{"formula": "NaMnIrO6", "sg": "C2", "xc": "ML-r2SCAN meta-GGA", "energy separation to the next conduction band of the same spin [eV]": 0.15}
{"formula": "sodium cerium double molybdate", "sg": "P1, no. 1", "xc": "ML-r2SCAN meta-GGA", "density-of-states mass of conduction electrons [m0]": 3.9}